The numbers that follow are not calculations or measurements: all are machine-learned estimates of what the specified method would give. Some random noise has been added.

At the ML-predicted HSE06 level, the complex binding energy (neutral defects, positive means attraction) for interstitial Co next to interstitial H in diamond cubic Si (Fd-3m) is 2.04 eV.
ML-predicted HSE06 capture energy (drop in energy on adding one neutral interstitial to the neutral cluster) for silicon containing interstitial niobium attached to the vacancy-dopant cluster InV: about 2.25 eV.
As for a layer of Ag(001) on a substrate of molybdenum disilicide-type WSi2(001) with boron at a coverage of 0.73 ML sandwiched between them (remark: this method has passed no lab check, and failed one on pairs that react), the film-substrate work of separation (including relaxation, with the impurity remaining on the surface where it is more stable) with ML-predicted r2SCAN+rVV10 comes out at about 1.8 J m-2.
If ML-predicted HSE06 is used for a substitutional Pd atom complexed with a substitutional W atom in Ge, the resulting binding energy of the complex (neutral defects, positive means attraction) is 1.0 eV.
ML-predicted HSE06 | the complex formed by lithium on the germanium site and chromium on the germanium site (LiGe–CrGe) in zinc-blende SiGe (ordered alloy) | pairing energy (isolated defects minus complex) for neutral pair from neutral constituents | about 1.2 eV
At the ML-predicted r2SCAN level, the relaxed separation work for the Tl(0001)/Al-terminated aluminium diboride-type AlB2(0001) junction incorporating fluorine at an areal density of 8.6 nm^-2 (remark: not checked against measurements) is 0.4 J m-2.
With exchange and correlation described by ML-predicted r2SCAN+rVV10, the separation energy per unit area (after relaxation, impurity kept on the side that minimizes the energy) for the interface between Ir(111) and O-terminated delafossite-type PtCoO2(0001) containing chlorine at a coverage of 0.57 ML (remark: this method has passed no lab check, and failed one on pairs that react) is 0.60 J m-2.
With exchange and correlation described by ML-predicted HSE06, the binding energy (positive if they attract) (between neutral defects) for the chlorine–ruthenium complex (Cl$_{\mathrm{O}}$–Ru$_{\mathrm{i}}$) in ceria (cerium dioxide) is about 0.1 eV.
For reference, the ML-predicted r2SCAN work of separation for X1 oxyorthosilicate-type La2SiO5(-101) coated with V(110), with carbon at a coverage of 1/4 ML at the boundary (remark: not checked against measurements) is 1.7 J m-2.
As for the Ru interstitial next to the Ni interstitial in Si, the binding energy for neutral defects (positive = bound) with ML-predicted HSE06 comes out at 0.98 eV.
Evaluating the neutral-pair binding energy for hydrogen substituting for Se with iron substituting for Mo as its nearest neighbour in single-layer MoSe2 with ML-predicted HSE06 gives about 1.3 eV.
[ML-predicted HSE06] The pair binding energy (positive means attraction) for neutral pair from neutral constituents for interstitial Mo next to interstitial Ru in 3C-SiC (F-43m) is 2.90 eV.
ML-predicted HSE06 puts the E$_{bind}$ for neutral pair from neutral constituents (positive means attraction) for the C–Sc complex (C$_\text{O}$–Sc$_\text{i}$) in C-type Sc$_2$O$_3$ at about 5.0 eV.
Q: What is the ML-predicted r2SCAN segregation energy (energy change on moving the dopant from inside the semiconductor to its most stable interface site) for substitutional selenium sitting between the V3Si film and the Ge(110) surface (remark: an idealized interface)? A: -2.64 eV.
With exchange and correlation described by ML-predicted HSE06, the binding energy of the complex (neutral pair from neutral constituents, energy cost of separating the pair) for the B_i-Mo_Ge associate in Ge is about 2.2 eV.
Applied to substitutional tellurium at the interface that Si(110) forms with CoSi (remark: an idealized interface), ML-predicted r2SCAN gives the interface segregation energy (referenced to the dopant inside the semiconductor, negative if the best interface site attracts it) as -2.01 eV.
If you need the relaxed separation energy per unit area for rock salt-type VN(110) coated with Cr(110), with a sheet density of 9.8e14 oxygen atoms per cm² at the boundary (remark: not checked against measurements), ML-predicted r2SCAN gives about 1.8 J m-2.
For P on Ge's site next to interstitial Li in diamond-cubic Ge (Fd-3m), we find the ML-predicted HSE06 binding energy (positive if they attract) (between neutral defects) to be 0.7 eV.
